Learned estimates of DFT results for known or invented materials:

When a sulfur-on-indium antisite defect (SIn) in Mg3In2S6 (space group P-3m1) (at the chemical potential limit most favorable to the defect) is calculated with ML-r2SCAN with HSE06 band edges (remark: further charges may be stable), the formation energy (EF = Eg/2) is 1.31 eV.

We ran ML-r2SCAN+U on PtCrNbO6 (space group P4_2nm) and found that its CBM effective mass is 0.96 mₑ.

We ran ML-r2SCAN with HSE06 band edges on the oxygen self-interstitial (O(i)) in Ba3IrO6 (space group Fm-3m) (remark: further charges may be stable) and found that its (1−/0) CTL above the VBM is 1.40 eV.

We ran ML-r2SCAN with HSE06 band edges on a ruthenium-for-tantalum substitution (RuTa) in BTaO4 (space group C2/m) (remark: further charges may be stable) and found that its (1−/0) CTL above the VBM is 2.52 eV.

We ran ML-RPBE on a (221)-oriented surface of Pt3Ag (space group Pm-3m) and found that its E_surf is 1.19 J/m^2.

We ran ML-HSE06 on MnZrSe3 (space group Fddd) and found that its predicted electronic band gap is 1.05 eV.

We ran ML-HSE06 on Zn3(NO4)2 (space group P2_1) and found that its predicted electronic band gap is 4.77 eV.

When an aluminum-for-zinc substitution (AlZn) in SrZn2O3 (space group Immm) is calculated with ML-r2SCAN with HSE06 band edges (remark: further charges may be stable), the (0/1+) CTL above the VBM is 2.99 eV.

We ran ML-r2SCAN+rVV10 with HSE06 band edges on NiAl (110)/GaPO4 (0001) (remark: this method failed a lab check) and found that its n-SBH is 2.06 eV.

We ran ML-r2SCAN with HSE06 band edges on a magnesium-for-gallium substitution (MgGa) in BaGa2Sb2O7 (space group R32) (at the chemical potential limit most favorable to the defect) (remark: further charges may be stable) and found that its formation energy (EF = Eg/2) is 1.00 eV.

We ran ML-HSE06 on DyInI3Br (space group Pc) and found that its clamped-ion dielectric permittivity ε(∞) is 4.43.

When the YPO4 (100)–Sc (0001) interface is calculated with ML-r2SCAN+rVV10 (remark: this method failed a lab check), the separation work is 1.34 J/m^2.

We ran ML-r2SCAN+U on a (110)-oriented surface of GeCrRuO6 (space group P4_2nm) (from the bulk band edges) and found that its ionization potential is 6.81 eV.

We ran ML-r2SCAN+U on Zn2Fe(AsS4)2 (space group P-1) (remark: without LO-TO splitting) and found that its highest Γ-point phonon frequency is 422 cm^-1.

We ran ML-r2SCAN on a (101)-oriented surface of BaAl2Pt3 (space group C222_1) and found that its E_vac − EF is 3.58 eV.

When a (110)-oriented surface of MgB2C2 (space group Pnnm) (from the bulk band edges) is calculated with ML-HSE06, the ionization potential is 3.90 eV.

When a lanthanum-for-calcium substitution (LaCa) in Cs2Ca2NpZn2Te7 (space group P3m1) (at the chemical potential limit most favorable to the defect) is calculated with ML-r2SCAN+rVV10 with HSE06 band edges (remark: further charges may be stable), the formation energy (EF = Eg/2) is -0.13 eV.

We ran ML-r2SCANh on Sr3GeO (space group P6_3/mmc) and found that its static εr is 30.3.

We ran ML-r2SCAN+rVV10 with HSE06 band edges on C2/m BaBiO3(010) on R-3m Bi2Se3(0001) and found that its VBO (film relative to the substrate) is 0.49 eV.

When Zn0.875Mg0.125Se/In0.75Al0.25As on GaSb(001) is calculated with ML-HSE06 + SOC (remark: this method failed a lab check), the CBO (second layer relative to the first layer) is -0.41 eV.

When Cu4TeH40C8Se7Br16 (space group P2_1/c) is calculated with ML-r2SCAN+rVV10, the effective mass (holes) is 7.7 mₑ.

When a-Si0.92La0.08ON0.64 is calculated with ML-r2SCAN+rVV10 (remark: a learned potential made the glass), the Young's modulus (Y) is 127 GPa.

We ran ML-r2SCAN on BaSrGa2 (space group Amm2) and found that its bulk modulus B is 26.9 GPa.

When LaSi2GeB10 (space group P21) is calculated with ML-r2SCAN+rVV10, the formation energy from the elements is -0.22 eV/atom.

When an oxygen vacancy (VO) in In3AlO6 (space group Ia-3) (at the chemical potential limit most favorable to the defect) is calculated with ML-r2SCAN with HSE06 band edges (remark: further charges may be stable), the formation energy (EF = Eg/2) is -0.63 eV.

We ran ML-r2SCAN on a (20-1)-oriented surface of KTaNb5Te12 (space group C2/m) and found that its E_surf is 0.08 J/m^2.

We ran ML-r2SCAN on paired Co-on-Mg and Mg-on-Co antisites in CoMg2Tl (space group Fm-3m) (charge: 0) and found that its E_f (close antisite pair) is 0.89 eV.

When CaIn2Ge2 (space group P-3m1) is calculated with ML-r2SCAN, the formation energy from the elements is -0.36 eV/atom.

We ran ML-r2SCAN on a neutral tungsten vacancy (VW) in lithium dysprosium double tungstate (LiDyW2O8) (space group P2/c) (W-rich growth conditions) and found that its formation energy E_f is 13.21 eV.

We ran ML-r2SCAN+rVV10 on a-Ge35Te34Se31 (remark: a learned potential made the glass) and found that its E_form is -0.06 eV/atom.

We ran ML-r2SCAN with HSE06 band edges on the magnesium interstitial (Mg(i)) in lithium orthotantalate (Li3TaO4) (space group I-43m) (at the chemical potential limit most favorable to the defect) (remark: further charges may be stable) and found that its formation energy (EF = Eg/2) is -0.55 eV.

We ran ML-r2SCAN on the (110) surface of YHf2WRe5 (space group C2221) and found that its E_surf is 2.83 J/m^2.